Values estimated by a neural network for known or invented materials (not calculations):

[ML-r2SCAN, quasi-harmonic to first order] ScTaPd₂ in No. 194: direction-averaged linear expansion coefficient αL(300 K) computed with the r2SCAN functional = 9 ×10⁻⁶ K⁻¹
[ML-r2SCAN+rVV10] Ca₃SiAs₄ in No. 62: predicted band gap = 1.0 eV